# Properties predicted by machine learning for real and hypothetical materials (not calculations)

When tetragonal CaCuRhN (P4/nmm) is calculated with ML-DFT (r2SCAN) (remark: probably metallic, and in good metals electrons carry most of the heat), the theoretical minimum κL is 1.04 W/m-K. We ran ML-DFT (r2SCAN) on cubic La2Pu2O7 (Fd-3m) and found that its theoretical minimum κL is 0.96 W/m-K. We ran ML-DFT (r2SCAN) on triclinic Ba2Ce3Mo3SO17 (P-1) and found that its theoretical minimum κL is 0.86 W/m-K. When Sc4Sb3Se (Cmmm) is calculated with ML-r2SCAN+rVV10 (remark: probably metallic, and in good metals electrons carry most of the heat), the theoretical minimum κL is 0.723 W/m-K.